Task: estimate the ML-r²SCAN with HSE06 band edges result for tantalum trialuminide/O-terminated diamond(100) (remark: this method failed a lab check).
Answer: n-type Schottky barrier 3.1 eV

Q: What does ML-r²SCAN with HSE06 band edges give for dimolybdenum nitride/AlGaN2(0001) (remark: this method failed a lab check)?
A: The n-type Schottky barrier is 1.8 eV.

Task: estimate the ML-r²SCAN with HSE06 band edges result for HfAl3 on Cd2SeTe(001) (remark: this method failed a lab check).
Answer: n-type Schottky barrier -0.1 eV

Q: What does ML-r²SCAN with HSE06 band edges give for hafnium disilicide/AlGaN2(10-10) (remark: this method failed a lab check)?
A: The n-type Schottky barrier is 1.4 eV.

Q: What does ML-r²SCAN with HSE06 band edges give for hafnium digermanide/gallium arsenide (100) (remark: this method failed a lab check)?
A: The n-type Schottky barrier is 0.6 eV.

Q: What does ML-r²SCAN with HSE06 band edges give for ZrNi3/InGaP2(110) (remark: this method failed a lab check)?
A: The n-type Schottky barrier is 0.8 eV.

Q: What does ML-r²SCAN with HSE06 band edges give for titanium carbide/β-Ga2O3(001) (remark: this method failed a lab check)?
A: The n-type Schottky barrier is -0.1 eV.

Q: What does ML-r²SCAN with HSE06 band edges give for trivanadium silicide/cadmium sulfide (10-10) (remark: this method failed a lab check)?
A: The n-type Schottky barrier is 0.2 eV.

Task: estimate the ML-r²SCAN with HSE06 band edges result for rhodium germanide/boron arsenide (110) (remark: this method failed a lab check).
Answer: n-type Schottky barrier 1.5 eV

Task: estimate the ML-r²SCAN with HSE06 band edges result for NbIr/N-terminated diamond(100) (remark: this method failed a lab check).
Answer: n-type Schottky barrier 3.4 eV

Task: estimate the ML-r²SCAN with HSE06 band edges result for erbium dihydride/InGaAs2(110) (remark: this method failed a lab check; 4f levels left out).
Answer: n-type Schottky barrier -0.2 eV

Q: What does ML-r²SCAN with HSE06 band edges give for CuAl/6H-SiC(000-1) (remark: this method failed a lab check)?
A: The n-type Schottky barrier is 2.3 eV.

Q: What does ML-r²SCAN with HSE06 band edges give for gadolinium disilicide/AlGaAs2(110) (remark: this method failed a lab check; 4f levels left out)?
A: The n-type Schottky barrier is 1.0 eV.

Q: What does ML-r²SCAN with HSE06 band edges give for Zr2Ni/H-terminated diamond(110) (remark: this method failed a lab check)?
A: The n-type Schottky barrier is 4.5 eV.

Task: estimate the ML-r²SCAN with HSE06 band edges result for ScCu2Ga/diamond(110) (remark: this method failed a lab check).
Answer: n-type Schottky barrier 4.3 eV

Q: What does ML-r²SCAN with HSE06 band edges give for rhodium silicide/AlGaN2(10-10) (remark: this method failed a lab check)?
A: The n-type Schottky barrier is 1.7 eV.

Q: What does ML-r²SCAN with HSE06 band edges give for Ni3Sn4/silicon(100) (remark: this method failed a lab check)?
A: The n-type Schottky barrier is 0.6 eV.

Q: What does ML-r²SCAN with HSE06 band edges give for dicalcium nitride/germanium(111) (remark: this method failed a lab check)?
A: The n-type Schottky barrier is 0.6 eV.

Q: What does ML-r²SCAN with HSE06 band edges give for tetraberyllium boride/gallium nitride (000-1) (remark: this method failed a lab check)?
A: The n-type Schottky barrier is 0.5 eV.

Q: What does ML-r²SCAN with HSE06 band edges give for NbO on ZnO(10-10) (remark: this method failed a lab check)?
A: The n-type Schottky barrier is 0.0 eV.

Task: estimate the ML-r²SCAN with HSE06 band edges result for ScNi2Ga/CdZnTe2(110) (remark: this method failed a lab check).
Answer: n-type Schottky barrier 0.2 eV

Q: What does ML-r²SCAN with HSE06 band edges give for Nb on diamond(111) (remark: this method failed a lab check)?
A: The n-type Schottky barrier is 4.2 eV.

Q: What does ML-r²SCAN with HSE06 band edges give for CaAl2/silicon(110), with segregated Al (remark: this method failed a lab check)?
A: The n-type Schottky barrier is 0.6 eV.

Q: What does ML-r²SCAN with HSE06 band edges give for Ti2In5 on AlGaN2(10-10) (remark: this method failed a lab check)?
A: The n-type Schottky barrier is 1.4 eV.